The ML-estimated energy gap of Na$_{20}$Rb$_3$Te$_{13}$ is 2.32 electronvolts.